Compound, Space group, Case, Theory, Remark, Result
(210)-oriented Li2Ba4O10 surface, "Pa-3, no. 205", -, ML-r2SCAN, -, surface energy 0.5 J/m²
a-In0.18Ge0.18Se0.64, -, -, ML-r2SCAN+rVV10, a learned potential made the glass, density 4.8 g/cm³
KNdGa4S8, Fddd, -, ML-r2SCAN, -, mean electron effective mass 0.6 electron masses
Sc2ZrSiP2S12, P-1, at 300 K, ML-r2SCAN, -, isotopically pure lattice thermal conductivity 2.1 W/(m K)
a-Nb0.6Mg0.24Sr0.08Al0.08O1.94, -, -, ML-r2SCAN+rVV10, a learned potential made the glass, density 4.3 g/cm³
YTe in contact with GaSb(100), -, -, ML-r2SCAN, -, interface energy -0.2 J/m²
HfMnO4, "P2/c, no. 13", 300 K, ML-r2SCAN+U, -, isotopically pure lattice thermal conductivity 6 W/(m K)
I4/mmm TiH2(101)/P3121 GeO2(10-10), -, -, ML-r2SCAN+rVV10 with HSE06 band edges, this method failed a lab check, electron barrier 1.0 eV
(112)-oriented GaCo2Ta2As surface, "I-42d, no. 122", from the bulk band edges, ML-HSE06, -, ionization potential 4.9 eV
Cr2RuN, R3m, -, ML-r2SCAN, -, shear modulus 142 GPa
a-Al0.08As0.38Sb0.29Te0.07S0.18, -, -, ML-r2SCAN+D3, a learned potential made the glass, formation energy -0.1 eV/atom
VMgGe2O6, "C2/c, no. 15", -, ML-HSE06, -, electronic permittivity 3.6
F-43m SiGe(110) on I4/mmm Ca4As2O(101), -, -, ML-r2SCAN+rVV10 with HSE06 band edges, -, valence offset (film less substrate) 0.7 eV
Pmmn Cu3Al(001) on P63/mmc Ho(10-11), -, -, ML-r2SCAN+rVV10, this method failed a lab check, work of separation 3.0 J/m²
monolayer BiOCl contacted by HfSiS, -, -, ML-r2SCAN+rVV10 with HSE06 band edges, this method failed a lab check, electron barrier 0.1 eV
Pd2NiGa2La, "P6/mmm, no. 191", -, "ML-r2SCAN, quasi-harmonic to first order", -, mean linear thermal expansion at 300 K by r2SCAN 13 10⁻⁶/K
"Sc5Si3 on Si(001), with segregated F", -, -, ML-r2SCAN with HSE06 band edges, this method failed a lab check, electron barrier 0.2 eV
HgCdTe (Hg content 68.75%)–CdSeTe (Te content 62.5%) heterointerface on GaSb(001), -, -, ML-HSE06+SOC, this method failed a lab check, hole barrier from the first layer into the second 0.6 eV
wesselsite (CuSrSi4O10), -, "(001) slab, from the bulk band edges", ML-r2SCAN, -, ionization potential 4.2 eV
ordered KNaSr1.5Ca1.5Br8, "P63, no. 173", -, ML-r2SCAN+rVV10, without LO-TO splitting, highest zone-center phonon frequency 221 cm⁻¹
Ba2Nd2VC6N6, P-1, -, ML-r2SCAN, without LO-TO splitting, highest zone-center phonon frequency 2034 cm⁻¹
La0.5Y0.5Al0.5Sc0.5O3–Ba0.5Ca0.5Sn0.25Ge0.75O3 heterointerface on LaAl0.25Sc0.75O3(001), -, -, an ML model of a dielectric-dependent hybrid+SOC, this method failed a lab check, electron barrier from the first layer into the second -3.9 eV
Pt3Zr7, "P63mc, no. 186", -, ML-r2SCAN, -, plasma frequency 1.8 eV
Sn2Mg2ZnBa, "P21/c, no. 14", -, ML-r2SCAN, -, plasma frequency 1.3 eV
monolayer PbI2 on Au(100), -, -, ML-r2SCAN+rVV10, -, unrelaxed work of separation 0.4 J/m²
"a-TiCaOxNy (Ti:Ca = 80:20, O:N = 64:36)", -, -, ML-r2SCAN+rVV10, a learned potential made the glass, Young's modulus 134 GPa
Al10Cd4CuAg5Li4S24, "P-1, no. 2", -, ML-r2SCAN, -, electronic permittivity by r2SCAN 4.9
(111)-oriented RhCuSe4 surface, "C2/m, no. 12", -, ML-r2SCAN, -, work function 5.2 eV
PdH in contact with Si(111), -, -, ML-r2SCAN, -, interface energy -1.1 J/m²
Ta6As5W9, "Cmmm, no. 65", -, ML-r2SCAN, -, shear modulus 95 GPa
Sc11Sb9C6O45, "P-3, no. 147", "neutral O monovacancy (V_O), O-rich", ML-r2SCAN, -, formation energy 3.3 eV
Cmcm ScSi(001)/Pm-3m BaZrO3(100), -, -, ML-r2SCAN+rVV10, this method failed a lab check, work of separation 1.5 J/m²